These calculated values have been blurred a little, so none is exact

1. zinc-blende BN, N-vacancy-assisted migration of N-site S, q=+2: approximate DFT (r2SCAN) migration barrier for 3D diffusion 7.42 eV
2. SiC in P63mc, S migration by the vacancy mechanism, 4H, on Si's site, paired with a vacancy of Si, charge +1, unpaired electrons: 1: approximate DFT (r2SCAN) migration barrier in the (0 0 1) plane 5.58 eV
3. GaN in P63mc, Br migration by the interstitial mechanism, wurtzite, charge -1: approximate hybrid DFT (HSE06) migration barrier for 3D diffusion 1.25 eV
4. Al2O3 in R-3c, Ge migration by the interstitial mechanism, corundum, charge 0: approximate hybrid DFT (HSE06) migration barrier in the (0 0 1) plane 1.73 eV
5. bixbyite O3Y2, Al hopping between interstitial positions, q=+1: approximate DFT (r2SCAN) migration barrier for 3D diffusion 1.17 eV